Machine-learning estimates, not calculations

surrogate r2SCAN+rVV10 run on C2/m TaSb2(10-1) on Fd-3m YRh2(111) finished: ideal work of separation = 2.45 J m⁻²
surrogate r2SCAN+rVV10 run on Nb3Se4(11-20) grown on TaRu(110) finished: ideal work of separation = 2 J m⁻²
surrogate r2SCAN+rVV10 run on P4/mmm FeNi(101) on P-31m BaSb2O6(11-20) (remark: this method failed a lab check: work of separation) finished: ideal work of separation = 2.8 J m⁻²
surrogate r2SCAN+rVV10 run on HfGe2(001) grown on Ti2O(10-10) finished: ideal work of separation = 3.78 J m⁻²
surrogate r2SCAN+rVV10 run on P6422 TaSi2(10-10) on Pm-3m ThRh3(110) finished: ideal work of separation = 5.26 J m⁻²
surrogate r2SCAN+rVV10 run on P-6m2 WC(10-11) on Pm-3m ZrRh3(111) finished: ideal work of separation = 4.77 J m⁻²
surrogate r2SCAN+rVV10 run on WSe2(0001) grown on SrTe(100) finished: ideal work of separation = 0.31 J m⁻²
surrogate r2SCAN+rVV10 run on Ca(111) on top of Mo2N(101) (remark: this method has passed no lab check, and failed one on pairs that react) finished: ideal work of separation = 2.83 J m⁻²